Surrogate-model predictions

## Sc₂C(10-10) [P-3m1] deposited on MoS₂(0001) [R3m]
surrogate r2SCAN+rVV10 results
remark: this method failed a lab check: work of separation
work per unit area to separate the interface into two free surfaces: 1.7 J m-2

## Nb₃Au(111) [Pm-3n] deposited on Cs₂SnCl₆(111) [Fm-3m]
surrogate r2SCAN+rVV10 results
remark: this method failed a lab check: work of separation
work per unit area to separate the interface into two free surfaces: 1.8 J m-2

## NbPd₃(101) [I4/mmm] deposited on SrBi₂O₄(100) [C2/m]
surrogate r2SCAN+rVV10 results
remark: this method failed a lab check: work of separation
work per unit area to separate the interface into two free surfaces: 1.8 J m-2

## ScPd₃(110) [Pm-3m] deposited on ScRh₃(110) [Pm-3m]
surrogate r2SCAN+rVV10 results
work per unit area to separate the interface into two free surfaces: 4.8 J m-2

## Cs₂PtC₂(10-10) [P-3m1] deposited on CaTiO₃(001) [Pnma]
surrogate r2SCAN+rVV10 results
work per unit area to separate the interface into two free surfaces: 0.5 J m-2

## DyH₂(111) [Fm-3m] deposited on PtS₂(0001) [P-3m1]
surrogate r2SCAN+rVV10 results
remark: this method failed a lab check: work of separation
work per unit area to separate the interface into two free surfaces: 1.9 J m-2

## F-43m InP(100) on R-3m CuGaO2(01-12)
surrogate r2SCAN+rVV10 results
work per unit area to separate the interface into two free surfaces: 0.8 J m-2

## I4/m Nb5Se4(110) on Pnma TiSi(001)
surrogate r2SCAN+rVV10 results
work per unit area to separate the interface into two free surfaces: 1.5 J m-2

## YSi(001) [Cmcm] deposited on YGa₂(10-11) [P6/mmm]
surrogate r2SCAN+rVV10 results
work per unit area to separate the interface into two free surfaces: 2.5 J m-2

## Cmcm CaAg(010) on Pm-3m LaMg(100)
surrogate r2SCAN+rVV10 results
work per unit area to separate the interface into two free surfaces: 1.1 J m-2

## Ru(0001) [P6₃/mmc] deposited on RuAs₂(010) [Pnnm]
surrogate r2SCAN+rVV10 results
remark: this method failed a lab check: work of separation
work per unit area to separate the interface into two free surfaces: 3.1 J m-2

## Ru(0001) [P6₃/mmc] deposited on Ni₃S₂(10-11) [R32]
surrogate r2SCAN+rVV10 results
work per unit area to separate the interface into two free surfaces: 2.9 J m-2